Wherever a method is named below, the value is a machine-learned estimate of what it would give, not a calculation or measurement. Some random noise has been added.

We report the ML-estimated HSE06 defect binding energy (pair and separate parts all uncharged, positive means bound) for the nearest-neighbour configuration of one Zr atom in place of a host Ge atom and one Nb atom in an interstitial position in SiGe, ordered as zinc blende (the real alloy is random) as about 1.4 eV.
For the binding energy (neutral pair relative to its separate neutral parts, positive if bound) for the Ru interstitial and the Ru-on-Ge substitution on neighbouring sites in Ge, the ML-estimated HSE06 value is 1.5 eV.
With exchange and correlation described by ML-estimated HSE06, the pair binding energy for a complex of one Cr atom in an interstitial position and one In atom in place of a host Si atom at nearest-neighbour separation in SiGe, ordered as zinc blende (the real alloy is random) (remark: all defects neutral) is 1.43 eV.
Here the pairing energy (isolated neutral defects minus neutral pair, positive if bound) for a pair of adjacent defects in Si comprising the Mo-on-Si substitution and B substituting for Si is given by ML-estimated HSE06 as 0.9 eV.
Question: For the vacancy-centred ZnBe3V cluster in Si (Fd-3m) (remark: all defects neutral), what is the total vacancy-dopant binding energy in ML-estimated HSE06? Answer: 5.9 eV.
Going by ML-estimated HSE06, the defect binding energy (pair and separate parts all uncharged, positive means bound) for Si containing substitutional Cr and Na at a site normally held by Si as nearest neighbours should be about 1.2 eV.
For the N-on-Si substitution and the O_i defect on neighbouring sites in SiGe, ordered as zinc blende (the real alloy is random), the ML-estimated HSE06 binding energy (neutral pair relative to its separate neutral parts, positive if bound) is 1.31 eV.
For the defect in Si (Fd-3m) made by adding the W interstitial to a single Be4V defect, the ML-estimated HSE06 trapping energy (energy released when the neutral cluster binds one more neutral interstitial) is 2.6 eV.
The pair stabilization energy (energy saved by combining two neutral defects into a neutral complex) that ML-estimated HSE06 assigns to one Bi atom in place of a host Ge atom and Co on a host lattice site on neighbouring sites in germanium is 1.2 eV.
For the interstitial binding energy (relative to the existing neutral cluster and a distant neutral interstitial, positive if bound) for one Cu atom in an interstitial position bound to a single B4V defect in Si (Fd-3m), the ML-estimated HSE06 value is 2.41 eV.
For the defect-pair binding energy for Re substituting for Ge next to Pd substituting for Ge in SiGe (F-43m) (remark: all defects neutral), the ML-estimated HSE06 value is 0.1 eV.
For the binding energy (cost of moving the two defects far apart, all species neutral) for Ge (Fd-3m) with an extra Pt atom between lattice sites sitting right next to interstitial Cr, the ML-estimated HSE06 value is 1.1 eV.
In the ML-estimated HSE06 description of SiGe, ordered as zinc blende (the real alloy is random) with a single Se atom replacing Si sitting right next to substitutional N on the Si site, the pair binding energy (energy of the isolated neutral defects minus that of the neutral pair) is about 0.8 eV.
Note that the ML-estimated HSE06 sequential binding energy (energy with which the preformed neutral cluster holds one further neutral interstitial) for the defect in germanium made by adding the H_i defect to the N2V complex is about 2.5 eV.
The predicted pair dissociation energy (energy needed to split the neutral pair into isolated neutral defects) for the nearest-neighbour pair of an extra Ti atom between lattice sites and the Mo_Si substitutional defect in Si, using ML-estimated HSE06, is 2.18 eV.
With ML-estimated HSE06, the binding energy for Y on the Ge sublattice and S at an interstitial site on neighbouring sites in germanium (remark: all defects neutral) is 2.07 eV.
The ML-estimated HSE06 defect-defect binding energy for a substitutional F atom directly beside one Na atom in an interstitial position in Ge (remark: all defects neutral) is 1.6 eV.
